Machine-learning estimates, not calculations

Formula	Symmetry	System	Method	Result
AlAs	F-43m	diffusing Nb interstitials with charge +4, zinc-blende	ML-HSE06	migration barrier 2.07 eV
SiC	F-43m	Y hopping via vacancies, 3C, on Si's site, paired with a vacancy of Si, charge +3	ML-predicted HSE06	diffusion barrier 5.48 eV
ZrO2	-	interstitial Co atom with charge +2, monoclinic	ML-predicted r2SCAN	activation energy for migration 3.08 eV
BN	-	Ru interstitial in the 0 charge state, zinc-blende	surrogate r2SCAN	migration barrier 2.13 eV
CdTe	-	mobile interstitial N with charge +1, zinc-blende	estimated r2SCAN	migration energy 0.79 eV
ZrSiO4	I41/amd	Ga on the O site paired with a O vacancy with charge -1, zircon-type	surrogate HSE06	migration barrier 3.5 eV
InGaZnO4	P2/m	Nb interstitial, q = +2, ordered crystalline	ML-predicted HSE06	migration energy 1.11 eV
HfSiO4	I41/amd	vanadium migration by the interstitial mechanism, zircon-type, charge +5	surrogate r2SCAN	migration barrier 0.87 eV